# Surrogate-model predictions for materials that may not exist (not first-principles results)

When Ti4V3Bi (No. 123) is calculated with ML-DFT (r2SCAN), the cohesive energy with spin-orbit coupling is 4.29 eV/atom.
We ran ML-r2SCAN+SOC on Nb2V6TeWO22 (No. 20) and found that its valence spin splitting coefficient α is 0.0877 eV Å.
We ran ML-DFT (r2SCAN) on Ti6IrTe2 (No. 189) and found that its interband ε2 (5 eV) is 8.5.
When CuAlZrO5 (No. 36) is calculated with ML-r2SCAN+U, the largest atomic moment is 0.98 μB.